Approximate values from a learned model for real and hypothetical materials:

## amorphous 41.8Ta2O5–39.7HfO2–18.4GeO2 (mol%)
ML-r²SCAN results
remark: a learned potential made the glass
low-frequency dielectric constant: 16

## amorphous 56SiO2–40.4MgO–3.6Al2O3 (mol%)
ML-r²SCAN results
remark: a learned potential made the glass
low-frequency dielectric constant: 6.5

## amorphous 64TiO2–36BaO (mol%)
ML-r²SCAN results
remark: a learned potential made the glass
low-frequency dielectric constant: 19

## amorphous B42W31Mg27 oxide
ML-r²SCAN results
remark: a learned potential made the glass
low-frequency dielectric constant: 7.3